Machine-learning estimates, not calculations

1. 4H-SiC, Zn on the C sublattice adjacent to substitutional Mg on the Si site: estimated HSE06 (remark: shallow levels aren't counted) ε(0/-1) above the valence band maximum 1.31 eV